All results below come from a machine-learned surrogate that estimates what the named method would give; none is a calculation or measurement. Some random noise has been added.

Checked the estimated HSE06 hybrid DFT binding energy (positive if they attract) (between neutral defects) for W on Zr's site next to interstitial B in monoclinic ZrO2 (P21/c) and got about 2.9 eV.
System: the chlorine–hydrogen complex (Cl_F–H_i) in cubic calcium fluoride; functional: estimated HSE06 hybrid DFT; binding energy (positive if they attract) (between neutral defects): 0.2 eV.
Using estimated HSE06 hybrid DFT, we find that the interstitial detachment energy (cost of moving the added interstitial far from the cluster, all species neutral) for the defect in Ge made by adding N at an interstitial site to the N2V cluster is 2.6 eV.
Entry for an interstitial Al atom at the interface of NbAu2 on Si(001) (remark: an idealized interface): estimated r2SCAN meta-GGA segregation energy per dopant atom = -2.8 eV.
The estimated r2SCAN meta-GGA functional places the relaxed work of separation (cost per unit area of detaching the film, with the impurity on the more favourable face) for In(101) bonded to Ta2C(0001) with B at 4.0 atoms per nm² in between (remark: not checked against measurements) at 2.44 J/m².
